Learned estimates of DFT results for real and hypothetical materials (not calculations).

orthorhombic Ca2BPN4 in Pmn2_1; ML-r2SCAN meta-GGA; mean lattice thermal conductivity with one isotope of each element at 300 K by the Boltzmann equation in r2SCAN 8 W/(m K)
amorphous La67P33 oxide; ML-r2SCAN meta-GGA (remark: a learned potential made the glass); static dielectric constant 17
Al–H glass (63 at.% Al and 37 at.% H, mass density 2.044 g cm⁻³); ML-r2SCAN+rVV10 (remark: a learned potential made the glass); formation energy 0.0 eV/atom
LiBNH5 in Pbca; ML-r2SCAN+rVV10; hole mass 3.1 m_e
triclinic Al5In9Ga15Sb3 in P1; ML-r2SCAN meta-GGA; formation energy 0.0 eV/atom
tetragonal cadmium aluminum selenide in I-4; ML-r2SCAN+rVV10; mean lattice thermal conductivity with one isotope of each element at 300 K by the Boltzmann equation in r2SCAN 5 W/(m K)
Nb3Rh/AlN (000-1) interface; ML-r2SCAN with HSE06 band edges (remark: this method failed a lab check); electron barrier 2.1 eV
orthorhombic Au4Ni5Mg(010) in Cmmm; ML-r2SCAN meta-GGA; surface energy 1.0 J/m2
rhombohedral BaMnF6 in R-3m; ML-r2SCAN meta-GGA; electron effective mass 5 m_e
monoclinic copper diselenide in P2/m; ML-r2SCAN+rVV10; bulk modulus 67 GPa
trigonal Y2CuPd3 in P3m1; ML-r2SCAN meta-GGA; formation energy -0.7 eV/atom
monoclinic RbGaSi7P2 in P2_1/m, temperature: 300; ML-r2SCAN meta-GGA; mean lattice thermal conductivity with one isotope of each element at 300 K by the Boltzmann equation in r2SCAN 10 W/(m K)